These calculated values have been blurred a little, so none is exact.

The ΔG_seg (bulk → GB) that approximate r²SCAN assigns to the K impurity in Ti at T = 500 K is -0.50 eV.
For Pb in Ir at 750 K, approximate r²SCAN gives the ΔG_seg (bulk → GB) as about -1.32 eV.
The approximate r²SCAN value of the ΔG_seg (bulk → GB) for the Pt(Br) alloy at 500 K is -0.8 eV.
Question: For Ga solute in hcp Co at 750 K, what is the ΔG_seg (bulk → GB) in approximate r²SCAN? Answer: about -0.10 eV.
Our approximate r²SCAN estimate of the ΔG_seg (bulk → GB) for the Cu(Mo) alloy at 750 K is -0.4 eV.
We consider the Pt(Ga) alloy at 800 K, for which the approximate r²SCAN ΔG_seg (bulk → GB) is 0.03 eV.
If approximate r²SCAN is used for the W(Fe) alloy at 600 K, the resulting ΔG_seg (bulk → GB) is -0.8 eV.
The entry for C in Ru at 400 K records the approximate r²SCAN ΔG_seg (bulk → GB) as -1.21 eV.
System: the Ta(Fe) alloy at 650 K; functional: approximate r²SCAN; ΔG_seg (bulk → GB): about -0.8 eV.
